YAu3S3 (space group Fddd), Y vacancy, in the growth that favours it most by ML-r²SCAN with HSE06 band edges (remark: further charges may be stable) => formation energy at the VBM for charge state -1 3.10 eV
MgGa4O7 (space group C2/c, no. 15), gallium vacancy defect, in the growth environment that most promotes this defect by ML-r²SCAN with HSE06 band edges (remark: further charges may be stable) => formation energy at the VBM for charge state -1 7.36 eV
In3Ag3Te2S4 (space group P2_1/c, no. 14), fluorine atom occupying a tellurium lattice site, in the growth environment that most promotes this defect by ML-r²SCAN+rVV10 with HSE06 band edges (remark: further charges may be stable) => formation energy at the VBM for charge state -1 2.37 eV
CdZnSe2 (space group Pmn2_1, no. 31), oxygen atom occupying a selenium lattice site, in the growth environment that most promotes this defect by ML-r²SCAN+rVV10 with HSE06 band edges (remark: further charges may be stable) => formation energy at the VBM for charge state -1 3.10 eV
Ra2Ca2AlGaN4F2 (space group Pnma), Ga vacancy, in the growth that favours it most by ML-r²SCAN with HSE06 band edges (remark: further charges may be stable) => formation energy at the VBM for charge state -1 5.38 eV
Zn2Si2AsP3 (space group C2, no. 5), germanium atom occupying a phosphorus lattice site, in the growth environment that most promotes this defect by ML-r²SCAN with HSE06 band edges (remark: further charges may be stable) => formation energy at the VBM for charge state -1 1.82 eV
Cu2ZnGeS4 (space group Pmn2_1, no. 31), indium interstitial, in the growth environment that most promotes this defect by ML-r²SCAN with HSE06 band edges (remark: further charges may be stable) => formation energy at the VBM for charge state -1 5.19 eV
AgZnPS4 (space group Pna2_1, no. 33), fluorine atom occupying a sulfur lattice site, in the growth environment that most promotes this defect by ML-r²SCAN with HSE06 band edges (remark: further charges may be stable) => formation energy at the VBM for charge state -1 3.38 eV
HgGa4Sb4Te (space group R3m, no. 160), antimony on the tellurium site, in the growth environment that most promotes this defect by ML-r²SCAN+rVV10 with HSE06 band edges (remark: further charges may be stable) => formation energy at the VBM for charge state -1 0.70 eV
Sc3GaO6 (space group P1, no. 1), scandium vacancy defect, in the growth environment that most promotes this defect by ML-r²SCAN with HSE06 band edges (remark: further charges may be stable) => formation energy at the VBM for charge state -1 6.90 eV
CaPbV2O8 (space group I-4m2), In on Ca's site, in the growth that favours it most by ML-r²SCAN with HSE06 band edges (remark: further charges may be stable) => formation energy at the VBM for charge state -1 4.04 eV
MgSeO3 (space group Pnma, no. 62), chlorine atom occupying an oxygen lattice site, in the growth environment that most promotes this defect by ML-r²SCAN with HSE06 band edges (remark: further charges may be stable) => formation energy at the VBM for charge state -1 7.39 eV
BaSb2O6 (space group P-31m, no. 162), oxygen vacancy defect, in the growth environment that most promotes this defect by ML-r²SCAN with HSE06 band edges (remark: further charges may be stable) => formation energy at the VBM for charge state -1 6.33 eV
YLa3(BO3)4 (space group R32, no. 155), magnesium atom occupying an yttrium lattice site, in the growth environment that most promotes this defect by ML-r²SCAN with HSE06 band edges (remark: further charges may be stable) => formation energy at the VBM for charge state -1 2.90 eV
CuBSe2 (space group I-42d, no. 122), silicon atom occupying a boron lattice site, in the growth environment that most promotes this defect by ML-r²SCAN with HSE06 band edges (remark: further charges may be stable) => formation energy at the VBM for charge state -1 3.92 eV
ThHf3Se8 (space group Pnnm, no. 58), hafnium vacancy defect, in the growth environment that most promotes this defect by ML-r²SCAN with HSE06 band edges (remark: further charges may be stable) => formation energy at the VBM for charge state -1 3.07 eV
TlFeGeS3 (space group P2_1/m, no. 11), sulfur on the germanium site, in the growth environment that most promotes this defect by ML-r²SCAN with HSE06 band edges (remark: further charges may be stable) => formation energy at the VBM for charge state -1 2.11 eV
BiAgTe2 (space group P-42_1m, no. 113), iodine atom occupying a tellurium lattice site, in the growth environment that most promotes this defect by ML-r²SCAN+rVV10 with HSE06 band edges (remark: further charges may be stable) => formation energy at the VBM for charge state -1 2.36 eV
Ti3ZrO8 (space group I-42m, no. 121), niobium atom occupying a zirconium lattice site, in the growth environment that most promotes this defect by ML-r²SCAN with HSE06 band edges (remark: further charges may be stable) => formation energy at the VBM for charge state -1 5.16 eV
Sr2DyNbO6 (space group P21/c), N on O's site, in the growth that favours it most by ML-r²SCAN with HSE06 band edges (remark: further charges may be stable) => formation energy at the VBM for charge state -1 4.29 eV
BaMo2SeO9 (space group P2_1, no. 4), lanthanum atom occupying a barium lattice site, in the growth environment that most promotes this defect by ML-r²SCAN with HSE06 band edges (remark: further charges may be stable) => formation energy at the VBM for charge state -1 5.84 eV
Tl2InTaS5 (space group P-1, no. 2), zirconium atom occupying a sulfur lattice site, in the growth environment that most promotes this defect by ML-r²SCAN with HSE06 band edges (remark: further charges may be stable) => formation energy at the VBM for charge state -1 5.36 eV
Na2GaSbTe2S2 (space group C2), Te vacancy, in the growth that favours it most by ML-r²SCAN with HSE06 band edges (remark: further charges may be stable) => formation energy at the VBM for charge state -1 2.69 eV
topaz-type Al2GeO4F2, magnesium atom occupying an aluminum lattice site, in the growth environment that most promotes this defect by ML-r²SCAN with HSE06 band edges (remark: further charges may be stable) => formation energy at the VBM for charge state -1 3.70 eV